crystal  symmetry  theory  400–700 nm absorption cross section per volume of a sphere in water in the small-particle limit [μm²/μm³]
MgAgSn  Pca21  ML-r²SCAN  11.1
Y2PdSn3Al4  P-4m2, No. 115  ML-r²SCAN  12.4